Estimates, from a fitted model

For each compound: ML-estimated band gap [eV]; ML-estimated bulk modulus B [gigapascals]; ML-estimated average volume per atom [Å³/atom]; ML-estimated room-temperature thermal conductivity [W/(m K)]; ML-estimated modulus of elasticity [GPa]
K₂N₂Ti is 2.08 53 18.3 3.68 66
Cd₀.₉₉In₀.₀₁S is 2.46 61 25 10.6 47.3
AsCd3S3Sb is 1.54 40.0 25 0.99 46.5
CuGa₀.₄₉Cr₀.₅₁O₂ is 2.96 167 11.1 4.19 158
TmSc₀.₀₃In₂.₉₇O₆ is 3.44 171 13.2 6.7 173
Fe₂O₇Si₂ is 2.75 125 11.0 7.5 172
Mg3BAsSe7 is 1.90 35.2 23 1.14 39.5
Ga₃Cu₀.₉Ag₀.₁Te₅ is 1.08 40.5 29 2.49 55
PbSe₂Te is 0.66 33.3 28 0.65 35.6
Sc(InSe2)3 is 1.35 44.3 26 0.92 47.7
hexagonal Al₀.₇Cd₀.₃N (space group P6₃mc, #186) is 3.40 179 11.6 15.0 241
CsPrSe2 (space group R-3m) is 2.91 35.6 35 1.58 52
Zn3Gd2(AsS4)4 is 2.32 32.0 23 1.19 41.6
CsPdBr₀.₆F₂.₄ is 2.24 24.3 22 1.34 26.9
GaSr₂Te₅Y is 1.16 34.0 33 0.75 43.6
orthorhombic B₀.₈Al₀.₂N (space group Fmm2, #42) is 5.50 205 8.6 40.1 369